Estimates for ideal, clean interfaces

{"compound": "film of CrB4(001) on Re(0001)", "method": "ML-predicted r²SCAN+rVV10", "work of separation [J/m²]": 5.52}
{"compound": "film of Hf3Te2(001) on Hf2Ge(101)", "method": "ML-predicted r²SCAN+rVV10", "work of separation [J/m²]": 0.99}
{"compound": "film of CrB(010) on trigonal La2O3(01-11)", "method": "ML-predicted r²SCAN+rVV10", "remark": "this method failed a lab check: work of separation", "work of separation [J/m²]": 1.41}
{"compound": "I4/mmm In(101) on Fm-3m Co2FeSi(100)", "method": "ML-predicted r²SCAN+rVV10", "work of separation [J/m²]": 2.7}
{"compound": "film of AlInP2(112) [zincblende (110)] on SrSnO3(001)", "method": "ML-predicted r²SCAN+rVV10", "work of separation [J/m²]": 1.75}
{"compound": "film of ZrSi2(010) on Pd4S(001)", "method": "ML-predicted r²SCAN+rVV10", "work of separation [J/m²]": 4.85}
{"compound": "film of PrHg(111) on Li3Sb(111)", "method": "ML-predicted r²SCAN+rVV10", "remark": "this method failed a lab check: work of separation", "work of separation [J/m²]": 1.17}
{"compound": "film of Ru7B3(0001) on Tc(0001)", "method": "ML-predicted r²SCAN+rVV10", "work of separation [J/m²]": 5.43}
{"compound": "film of bcc W(100) on TiIr3(111)", "method": "ML-predicted r²SCAN+rVV10", "work of separation [J/m²]": 5.59}
{"compound": "film of PtGe2(110) on SrZn2As2(0001)", "method": "ML-predicted r²SCAN+rVV10", "remark": "this method failed a lab check: work of separation", "work of separation [J/m²]": 0.78}
{"compound": "film of MoN(11-20) on Al(100)", "method": "ML-predicted r²SCAN+rVV10", "work of separation [J/m²]": 3.3}
{"compound": "Sc(0001) in contact with NiSi2(110) (fluorite type)", "method": "ML-predicted r²SCAN+rVV10", "remark": "this method has passed no lab check, and failed one on pairs that react", "work of separation [J/m²]": 3.78}